- CaYLiSe2S (space group Cmcm): ML-r2SCAN+rVV10 phonon free energy at 200 K 13 meV/atom
- AgGaTeS (space group Cc): ML-r2SCAN+rVV10 phonon free energy at 200 K -4 meV/atom
- CuHgSeCl (space group Pbam): ML-r2SCAN phonon free energy at 200 K -17 meV/atom
- Ag2Zn2O3 (space group I41/amd): ML-r2SCAN phonon free energy at 200 K 26 meV/atom
- (HXe)(BO) (space group Cmm2): ML-r2SCAN+rVV10 phonon free energy at 200 K 116 meV/atom
- MgMnSc4Se8 (space group R3m): ML-r2SCAN+rVV10 phonon free energy at 200 K 6 meV/atom
- Ba2InVO6 (space group P21/c): ML-r2SCAN phonon free energy at 200 K 38 meV/atom
- Sr2Y(CO3)F5 (space group P21/c): ML-r2SCAN phonon free energy at 200 K 54 meV/atom
- Ba2GeS4 (space group P21/m): ML-r2SCAN+rVV10 phonon free energy at 200 K 6 meV/atom
- PdO2 (space group P42/mnm): ML-r2SCAN phonon free energy at 200 K 68 meV/atom
- Ba3Sr3Bi2Sb2 (space group P6_3/mmc): ML-r2SCAN+rVV10 phonon free energy at 200 K -31 meV/atom
- Y5Cu2C3 (space group R-3m): ML-r2SCAN phonon free energy at 200 K 18 meV/atom
- SrCrS2 (space group P4/nmm): ML-r2SCAN phonon free energy at 200 K 12 meV/atom
- Li8CeSe6 (space group R-3): ML-r2SCAN phonon free energy at 200 K 19 meV/atom
- AgZnTe2 (space group I-42d): ML-r2SCAN+rVV10 phonon free energy at 200 K -21 meV/atom
- CdGa5Co2Ir2 (space group P4/mmm): ML-r2SCAN phonon free energy at 200 K 4 meV/atom